## Ba6Nb2O11 in R-3
ML-r2SCAN + spin-orbit coupling results
SOC-induced conduction-band spin splitting: 0.0 meV

## InGaTeO6 in P-31c
ML-HSE results
predicted band gap in the presence of spin-orbit coupling: 3.43 eV